Task: estimate the ML-hybrid DFT (HSE06) result for NaBa$_{2}$ReO$_{6}$ [P2$_{1}$/c, #14].
Answer: predicted min. direct gap (incl. SOC) 3.50 eV

Task: estimate the ML-hybrid DFT (HSE06) result for Na$_{2}$HAt [P4/nmm, #129].
Answer: predicted min. direct gap (incl. SOC) 3.59 eV

Task: estimate the ML-r2SCAN+rVV10 result for Tl$_{2}$HgGeTe$_{4}$ [I-42m, #121].
Answer: predicted min. direct gap (incl. SOC) 0.32 eV

Q: What does ML-r2SCAN+rVV10 give for AsBrO$_{2}$F$_{6}$ [P2/c, #13]?
A: The predicted min. direct gap (incl. SOC) is 2.49 eV.

Q: What does ML-DFT (r2SCAN) give for Ba5Y2PtO10 [C2/m]?
A: The predicted min. direct gap (incl. SOC) is 2.78 eV.

Q: What does ML-DFT (r2SCAN) give for Sr$_{3}$Ce$_{2}$ZrN$_{6}$ [C2/m, #12]?
A: The predicted min. direct gap (incl. SOC) is 1.14 eV.

Task: estimate the ML-hybrid DFT (HSE06) result for Na$_{4}$GaBH$_{10}$ [I4$_{1}$/amd, #141].
Answer: predicted min. direct gap (incl. SOC) 5.05 eV

Task: estimate the ML-hybrid DFT (HSE06) result for CsRbGa2Br8 [R-3].
Answer: predicted min. direct gap (incl. SOC) 4.78 eV

Q: What does ML-DFT (r2SCAN) give for Cs2Ca6SnSe2F10 [R-3]?
A: The predicted min. direct gap (incl. SOC) is 2.51 eV.

Q: What does ML-r2SCAN+rVV10 give for Ba4N2ICl [R-3m]?
A: The predicted min. direct gap (incl. SOC) is 1.25 eV.

Task: estimate the ML-hybrid DFT (HSE06) result for Ba$_{2}$(OH)$_{2}$IBr [P3m1, #156].
Answer: predicted min. direct gap (incl. SOC) 4.50 eV

Task: estimate the ML-DFT (r2SCAN) result for lanthanum orthovanadate (LaVO$_{4}$) [P-1, #2].
Answer: predicted min. direct gap (incl. SOC) 3.75 eV

Task: estimate the ML-r2SCAN+rVV10 result for Bi$_{4}$Sb$_{2}$S$_{9}$ [P2$_{1}$/m, #11].
Answer: predicted min. direct gap (incl. SOC) 1.16 eV

Q: What does ML-r2SCAN+rVV10 give for Mo$_{4}$W$_{4}$Se$_{7}$SO$_{8}$ [R-3, #148]?
A: The predicted min. direct gap (incl. SOC) is 1.09 eV.

Task: estimate the ML-r2SCAN+rVV10 result for BeB$_{2}$H$_{6}$ [Ibam, #72].
Answer: predicted min. direct gap (incl. SOC) 5.76 eV

Task: estimate the ML-hybrid DFT (HSE06) result for Ti$_{2}$ON$_{2}$ [Iba2, #45].
Answer: predicted min. direct gap (incl. SOC) 2.27 eV